None of the values below was calculated or measured; each is a machine-learned estimate of what the named method would yield. Some random noise has been added.

Entry for platinum at an interstitial site at the boundary between Ge (001) and a film of LaSi (remark: an idealized interface): ML-r2SCAN segregation energy per atom (most stable interface position minus a position inside the semiconductor) = -2.6 eV.
Checked the ML-HSE06 trap binding energy (last interstitial only, all species neutral, positive if trapped) for a single hafnium interstitial trapped by a cluster of two Mg substituted next to a vacancy in diamond-cubic Ge (Fd-3m) and got 1.78 eV.
For TiO2 (110) (rutile type) coated with Rh (001), with 2.6e14 fluorine atoms per square centimetre at the boundary (remark: not checked against measurements), the ML-r2SCAN work of separation is about 1.23 J/m2.
Going by ML-HSE06, the binding energy (positive if they attract) (between neutral defects) for a Mo substitutional paired with a Ni interstitial defect in Ge (germanium) should be 1.2 eV.
Within the ML-HSE06 approximation, the sequential binding energy (energy with which the preformed neutral cluster holds one further neutral interstitial) for the complex formed when interstitial scandium joins a monovacancy with three As substituted in its first shell in diamond cubic Si (Fd-3m) takes the value 3.3 eV.
For reference, the ML-HSE06 E_bind (neutral defects, energy cost of separating the pair) for the (Hᵢ + Nbᵢ) complex in Si is about 1.5 eV.
Result for a pair made of a Hf atom occupying a Ge lattice site and a Mg atom occupying a Si lattice site (HfGe–MgSi) in zinc-blende SiGe (ordered alloy phase), ML-HSE06 level, complex binding energy (isolated defects minus complex) for neutral pair from neutral constituents: 1.53 eV.
Modelling Bi on Ge's site next to Ni on Ge's site in zinc-blende SiGe (F-43m, an ordered alloy) with ML-HSE06, one finds that the binding energy (positive if they attract) (between neutral defects) is about 0.9 eV.
